Estimates, from a fitted model

For each compound: ML-estimated bulk modulus B [GPa]; ML-estimated melting point [K]; ML-estimated formation enthalpy [eV/atom]
LiBrO3: 30.4, 570, -0.74
Ni3Mo3N: 307, 1600, -0.22
SrNi2: 83, 1200, -0.09
NiN2Ru: 239, 1500, 0.09
TiGa12: 69, 600, -0.16
Sm2Ga4O9 (Pbam): 167, 2000, -2.8
YGa3Co: 98, 1300, -0.56
Rb9Bi13Te24: 27.8, 960, -0.52
O3Ga: 93, 1000, -1.2
CuAg3(CoSe3)2 (C2/m): 65, 920, -0.22
P2Ni3S8: 28.0, 1100, -0.42
Tl0.98Rb0.02Br: 20.8, 710, -0.9
Sc7TaMn3O16: 174, 2200, -3.4
KCaF3: 50, 1400, -3.7
MnFeAu: 116, 1500, -0.09
GeTe3TiCr2Se4: 40.9, 1100, -0.60
NdReAsO: 126, 2000, -1.8
SmS2: 85, 1900, -2.0
Ge4As3: 49.0, 730, -0.04
Pd3P2: 151, 1300, -0.54
RbCl0.54I0.46: 13.8, 910, -2.0
CaHo4Sr2SeO12: 137, 2100, -3.2
KCu2As2: 44.2, 1000, -0.32
NaScAs2H2O8: 57, 1100, -2.0